Machine-learning estimates, not calculations

{"formula": "tetragonal Cu₂WS₄(001)/tetragonal Cu₂ZnSnS₄(001)", "xc": "ML-estimated r2SCAN+rVV10", "work of separation per unit area [J m-2]": 0.52}
{"formula": "rhombohedral CdCN₂(011̄2)/cubic PbTe(100)", "xc": "ML-estimated r2SCAN+rVV10", "work of separation per unit area [J m-2]": 0.39}
{"formula": "trigonal La₂O₃(0001)/hexagonal ZnS(0001)A [4H polytype]", "xc": "ML-estimated r2SCAN+rVV10", "work of separation per unit area [J m-2]": 0.4}
{"formula": "cubic Ag(110)/tetragonal YSi₂(001)", "xc": "ML-estimated r2SCAN+rVV10", "work of separation per unit area [J m-2]": 2.11}
{"formula": "Cmcm Hf3AlN(001) on Fd-3m Si(111)", "xc": "ML-estimated r2SCAN+rVV10", "remark": "this method failed a lab check: work of separation", "work of separation per unit area [J m-2]": 2.98}
{"formula": "cubic ZrB₁₂(111)/cubic AlSb(111)B", "xc": "ML-estimated r2SCAN+rVV10", "remark": "this method failed a lab check: work of separation", "work of separation per unit area [J m-2]": 1.76}
{"formula": "orthorhombic CoB(001)/hexagonal Mg(101̄0)", "xc": "ML-estimated r2SCAN+rVV10", "work of separation per unit area [J m-2]": 3.62}
{"formula": "orthorhombic Cs₂P₃(001)/tetragonal Ag₂BaGeS₄(001)", "xc": "ML-estimated r2SCAN+rVV10", "work of separation per unit area [J m-2]": 0.36}